Compound, Method, Remark, W_sep (unrelaxed) [J/m²]
crystalline Ni3Mo/amorphous HfO2, ML-r2SCAN meta-GGA, a learned potential made the glass, 2.25
crystalline Zr3ScN4 on amorphous Al2O3 with 2 O/nm² between them, ML-r2SCAN meta-GGA, a learned potential made the glass, 3.46
Y3Ca/amorphous SiO2, ML-r2SCAN meta-GGA, a learned potential made the glass, 3.44
"largely disordered LuZn/amorphous HfO2, with 7 interfacial O atoms per nm²", ML-r2SCAN meta-GGA, a learned potential made the glass, 4.11